Machine-learning estimates (not first-principles results):

compound; method; GB segregation free energy [eV]
Os solute in Mo at 700 K; ML-r²SCAN; -0.88
Cr solute in Cu at 750 K; ML-r²SCAN; -0.30
Tc solute in Cu at 550 K; ML-r²SCAN; -0.30
O solute in Ni at 500 K; ML-r²SCAN; -1.32
H solute in hcp Co at 600 K; ML-r²SCAN; -0.17
Ru solute in Pd at 750 K; ML-r²SCAN; -0.16
Sc solute in Ni at 500 K; ML-r²SCAN; -0.96
Re solute in Cu at 700 K; ML-r²SCAN; -0.26
Cl solute in Al at 550 K; ML-r²SCAN; -1.41
Au in Cu at 900 K; ML-r²SCAN; -0.32
Ca solute in Pd at 850 K; ML-r²SCAN; -0.51
O in Pt at 800 K; ML-r²SCAN; -0.47